Rough figures, taken from calculations and perturbed at random

Calculations on Cl on Te's site next to Cl on Te's site in zinc-blende CdTe with approximate HSE06 (remark: the host may rearrange around Cl_Te–Cl_Te(0)) yield a charge transition level (+2/0) below the conduction band minimum of -0.39 eV.

Calculations on Hf occupying one Zr site and the Cl-on-O substitution on neighbouring sites in monoclinic ZrO2 with approximate HSE06 (remark: Cl_O–Hf_Zr(+3) has rearranged away from the named sites; the host may rearrange around Cl_O–Hf_Zr(+3)) yield a CBM-referenced depth of ε(+3/+1) of 4.72 eV.

With approximate HSE06, we obtain for the Ta_Hf-H_i complex in HfZrO4 in Pc (an ordered alloy) (remark: some electrons of Ta_Hf–H_i(-3) may be the host's own; some electrons of Ta_Hf–H_i(-5) may be the host's own; Ta_Hf–H_i(-5) may not be converged) a -3/-5 level below the conduction band minimum of -0.03 eV.